Surrogate-model predictions

formula & theory & remark & work of separation [J/m²] \\
\hline
cubic SrPd$_2$ (100)/tetragonal PrOCl (001) interface & ML-estimated r2SCAN+rVV10 & this method failed a lab check: work of separation & 0.7 \\
Ni(001) on Ti-ended Ti5Si3(0001) (Mn5Si3 structure) & ML-estimated r2SCAN+rVV10 & this method has passed no lab check, and failed one on pairs that react & 4.8 \\
Al (001)/Zr-terminated CaZrO$_3$ (010) & ML-estimated r2SCAN+rVV10 & this method failed a lab check: a work of adhesion's change between two substrates & 1.4 \\
full-Heusler Co$_2$FeAl (110)/monoclinic BiO$_2$ (100) interface & ML-estimated r2SCAN+rVV10 & this method failed a lab check: work of separation & 0.8 \\
cubic LaRu$_2$ (110)/hexagonal Zr (0001) interface & ML-estimated r2SCAN+rVV10 & - & 4.2 \\
orthorhombic HfSi (110)/MgCu2-type ZrW$_2$ (110) interface & ML-estimated r2SCAN+rVV10 & - & 4.8 \\
tetragonal Ta$_2$Se (001)/face-centered cubic Pt (100) interface & ML-estimated r2SCAN+rVV10 & - & 1.7 \\
CoAl (110)/α-cristobalite-type SiO$_2$ (001) & ML-estimated r2SCAN+rVV10 & this method failed a lab check: a work of adhesion's change between two substrates & 2.1 \\